{"formula": "ZnYCuTe2S", "sg": "Cmcm", "xc": "ML-r2SCAN+rVV10", "predicted SOC-corrected minimum direct gap [eV]": 0.93}
{"formula": "MgTlSi2WO8", "sg": "Cmc21", "xc": "ML-r2SCAN+U shifted to the HSE06 gap", "birefringence at 589 nm": 0.088}
{"formula": "hexagonal Mg7Nb3Pd7Pt4", "sg": "P-6m2, hexagonal", "xc": "ML-r²SCAN", "real permittivity ε′ at 633 nm": -3.3}
{"formula": "rhombohedral Cu2SrZn9", "sg": "R-3m, rhombohedral", "xc": "ML-r²SCAN", "T_vis of a 10 nm film [%]": 13.7}
{"formula": "Tl3Ag2I7", "sg": "I4/mmm", "xc": "ML-r2SCAN+rVV10", "ε2 at 1.5 eV excluding the intraband (Drude) term": 2.42}
{"formula": "monoclinic LaAc5P6", "sg": "C2/m, monoclinic", "xc": "ML-r2SCAN+rVV10", "predicted SOC-corrected minimum direct gap [eV]": 0.21}
{"formula": "tetragonal ScRh4PdGa2", "sg": "P4/mmm, tetragonal", "xc": "ML-r²SCAN", "solar absorptance of an opaque sample [%]": 43.3}
{"formula": "tetragonal ordered Mg0.5Zn0.5Te", "sg": "I-42d, tetragonal", "xc": "ML-r2SCAN+rVV10", "vibrational Helmholtz free energy at 200 K [meV/atom]": -4.9}